Learned estimates of DFT results (not first-principles results):

crystal & space group & theory & result \\
\hline
Zr$_{2}$Hf$_{2}$N$_{5}$ & R3 & ML-DFT-r2SCAN & plasma frequency 2.76 eV \\
Mg14NiSn & P-6m2 & ML-DFT-r2SCAN & plasma frequency 4.74 eV \\
OsCe$_{2}$Si$_{3}$ & Immm & ML-r²SCAN, from the Fermi surface & average unscreened plasma frequency 1.69 eV \\
Ir$_{3}$FeHf$_{4}$ & P$\bar{1}$ & ML-DFT-r2SCAN & plasma frequency 2.89 eV \\
Hf6AlBi2 & P-62m & ML-DFT-r2SCAN & plasma frequency 1.89 eV \\
LaNi2GeSb & P4/nmm & ML-DFT-r2SCAN & plasma frequency 4.10 eV \\
Tb5Ni5Cu2 & C2/m & ML-DFT-r2SCAN & plasma frequency 3.00 eV \\
Ca4RhGe & C2/c & ML-DFT-r2SCAN & plasma frequency 2.19 eV \\
Be$_{17}$Hf$_{2}$ & R$\bar{3}$m & ML-DFT-r2SCAN & plasma frequency 4.29 eV \\
ZnRu$_{2}$La$_{4}$ & I$\bar{4}$2d & ML-DFT-r2SCAN & plasma frequency 1.57 eV \\
TaCdPbBaO$_{6}$ & F$\bar{4}$3m & ML-DFT-r2SCAN & plasma frequency 2.37 eV \\
Y2Ni3FeSn4 & P-4m2 & ML-DFT-r2SCAN & plasma frequency 3.02 eV \\
Cu$_{2}$Bi$_{5}$La$_{4}$ & P2/m & ML-DFT-r2SCAN & plasma frequency 3.14 eV \\
Tc$_{3}$NaAs$_{2}$ & P6/mmm & ML-r²SCAN, from the Fermi surface & average unscreened plasma frequency 3.63 eV \\
BaCoRhSb2 & I-4m2 & ML-DFT-r2SCAN & plasma frequency 2.90 eV \\
double perovskite IrLuSr$_{2}$O$_{6}$ & - & ML-DFT-r2SCAN & plasma frequency 1.47 eV \\